ML-r2SCAN gives the (110) facet of C$_{16}$H$_{16}$BLiO$_{20}$ (I$\bar{4}$, No. 82) a surface energy per unit area of 0.15 J/m^2. ML-r2SCAN gives the (100) facet of MgMn$_{3}$Ti$_{4}$O$_{12}$ (Im$\bar{3}$, No. 204) a surface energy per unit area of 1.21 J/m^2.